According to ML-r²SCAN+rVV10, tetragonal GePSr (P4/nmm, tetragonal) has a max. plasma freq. of 4.82 eV. At the ML-r2SCAN level, Ca6InRu (I4/mmm) shows a max. plasma freq. of 3.46 eV. According to ML-r2SCAN, tetragonal Al₆Cu₄Mn₅MoNi (I-4, tetragonal) has a max. plasma freq. of 2.59 eV. At the ML-r2SCAN level, La4Fe2Ag (P1) shows a max. plasma freq. of 1.50 eV. At the ML-r2SCAN level, orthorhombic Cu₂Mo₂O₅ (Pmm2, orthorhombic) shows a max. plasma freq. of 3.00 eV. According to ML-r2SCAN, orthorhombic Ga₃HoNi₅ (Pnma, orthorhombic) has a max. plasma freq. of 3.52 eV. At the ML-r2SCAN level, trigonal CI₂NY₄ (P-3m1, trigonal) shows a max. plasma freq. of 3.28 eV. At the ML-r2SCAN level, Sc3FeIn3Ge2 (P4/mmm) shows a max. plasma freq. of 1.92 eV. At the ML-r2SCAN level, Y6Fe13Co2SnPt2 (P3m1) shows a max. plasma freq. of 2.20 eV. According to ML-r2SCAN, tetragonal LaPPt₃ (P4mm, tetragonal) has a max. plasma freq. of 4.32 eV. According to ML-r2SCAN, Ag5SeF4 (I4/m) has a max. plasma freq. of 2.69 eV. At the ML-r²SCAN+rVV10 level, hexagonal GeLa₆Te₂ (P-62m, hexagonal) shows a max. plasma freq. of 2.38 eV.